Estimates, from a fitted model

Columns: ML-estimated a lattice parameter [ångströms]; ML-estimated linear thermal expansion coefficient [ppm/K]; ML-estimated Young's modulus [GPa]; ML-estimated bulk modulus [GPa]
bismuth monoxide (P63/mmc, No. 194) 3.66 16.2 76 78
Mn0.26Ni0.74ZrF6 (Fm-3m, No. 225) 9.0 4.2 90 58
Pb0.7Sn0.1Se0.9Te0.3 (Fm-3m) 7.0 17.2 46 40
Pt3Y5 (I4/mcm, No. 140) 8.5 13.4 67 90
ZnAgNaS2 (P-3m1, No. 164) 4.13 20.4 53 45
Ru4Ni2Rb (I-4c2, No. 120) 6.6 12.9 130 110
lithium scandium tetrafluoride (I41/a, No. 88) 4.81 12.7 90 78
Ca3.75Gd0.25Bi3 (I-43d, No. 220) 10.8 18.2 50 42
PrSi3Mn (P63/mmc, No. 194) 5.18 12.8 170 100
Sn3AsO4Br (P213, No. 198) 8.7 14.7 46 33
GePb3F8 (Fm-3m) 8.0 23.8 47 53
SrCeSi (I41md, No. 109) 5.32 12.4 64 44
Zr0.39Hf0.61C0.96 (Fm-3m, No. 225) 4.28 7.0 420 230
ErZnCuC2 (P-3m1) 3.58 10.6 160 120
Na12Ba4Rb6Se13 (Im-3, No. 204) 6.5 26.8 34 25
Ag3Na3As2 (R-3m, No. 166) 5.31 33.0 37 32